# Learned estimates of DFT results for possibly hypothetical materials (not calculations)

Crystal, Symmetry, Theory, Absorption of a small sphere in water (400 to 700 nm) [μm²/μm³]
Hf3Al2Zn3Ni6Ir6, "R3, rhombohedral", ML-DFT (r2SCAN), 14
ScGeSe3, Cmc21, ML-r2SCAN+rVV10, 8.3
Zr5C4Ge, Aem2, ML-DFT (r2SCAN), 14
YPtAmO, "P4/nmm, tetragonal", ML-DFT (r2SCAN), 21
Mg3Ir12Ti, "C2/c, monoclinic", ML-DFT (r2SCAN), 9
Y6SbP4, "Cmcm, orthorhombic", ML-DFT (r2SCAN), 13
MoAuAg11, C2/m, ML-DFT (r2SCAN), 18
Sc2MgSn2, "P4/mbm, tetragonal", ML-DFT (r2SCAN), 15